Machine-learning estimates, not calculations

At the ML-predicted r2SCAN+rVV10 level, P4/mmm NbRu(101) on R-3m B6As(10-11) (remark: this method failed a lab check: work of separation) shows a work of separation W_sep of 4.03 J/m2.

According to ML-predicted r2SCAN+rVV10, Pnma NiSi(001) on P-3m1 NiTe2(0001) has a work of separation W_sep of 1.22 J/m2.

According to ML-predicted r2SCAN+rVV10, tetragonal Cu2CdSiTe4 (001) on top of cubic GaSb (100) has a work of separation W_sep of 1.21 J/m2.

According to ML-predicted r2SCAN+rVV10, B1 TbTe (100) on top of body-centered cubic Na (110) has a work of separation W_sep of 0.52 J/m2.

According to ML-predicted r2SCAN+rVV10, TaN (10-11) [P-6m2] on top of cubic Ba2MgWO6 (111) (remark: this method failed a lab check: work of separation) has a work of separation W_sep of 2.04 J/m2.

According to ML-predicted r2SCAN+rVV10, 3C-Ag (111) on top of tetragonal NbP (101) has a work of separation W_sep of 2.08 J/m2.

According to ML-predicted r2SCAN+rVV10, tetragonal TaMoN (001) on top of cubic ScN (100) (remark: this method failed a lab check: work of separation) has a work of separation W_sep of 4.04 J/m2.

According to ML-predicted r2SCAN+rVV10, P63/mmc Nb2GaC(0001) on Fm-3m CeO2(110) (remark: this method failed a lab check: work of separation) has a work of separation W_sep of 2.94 J/m2.

At the ML-predicted r2SCAN+rVV10 level, rhombohedral Ti5Al2C3 (0001) on top of α-CaF2 (111) (remark: this method failed a lab check: work of separation) shows a work of separation W_sep of 0.84 J/m2.

At the ML-predicted r2SCAN+rVV10 level, orthorhombic YSi (010) on top of orthorhombic ZrGeTe4 (010) (remark: this method failed a lab check: work of separation) shows a work of separation W_sep of 1.21 J/m2.

According to ML-predicted r2SCAN+rVV10, tetragonal Nb3Si2 (100) on top of orthorhombic NiSi (001) has a work of separation W_sep of 3.43 J/m2.

At the ML-predicted r2SCAN+rVV10 level, Pnma Pt3Ge2(101) on Fd-3m LuRh2(100) shows a work of separation W_sep of 3.45 J/m2.

At the ML-predicted r2SCAN+rVV10 level, B1 ThSe (100) on top of cubic NdSe (100) shows a work of separation W_sep of 1.47 J/m2.

At the ML-predicted r2SCAN+rVV10 level, F-43m ZnTe(110) on P63/mmc Sc2O2S(0001) shows a work of separation W_sep of 0.22 J/m2.

At the ML-predicted r2SCAN+rVV10 level, cubic RuAl (110) on top of hexagonal Sr (0001) shows a work of separation W_sep of 2.21 J/m2.

According to ML-predicted r2SCAN+rVV10, the Y (0001)/aluminium diboride-type MgB2 (10−11) interface (remark: this method has passed no lab check, and failed one on pairs that react) has a work of separation W_sep of 2.79 J/m2.